Estimates, from a fitted model

# ML-estimated lattice constant [nm]; ML-estimated formation enthalpy [eV/atom]
Mn3GeO2 (P63/mmc) = 0.4015 -1.3
Li7CrN4 (P-43n) = 0.667 -0.72
SrGaSiF (P3m1) = 0.4090 -1.7
Sc3W3N (Fd-3m) = 1.187 -0.52
Y7Se16 (I-42m) = 0.5424 -1.7
Zr2Al0.11Pb0.89C (P63/mmc) = 0.3395 -0.80
La2HfSnO7 (Fd-3m) = 1.088 -3.4
Na5Al16Au10 (P63/m) = 0.911 -0.40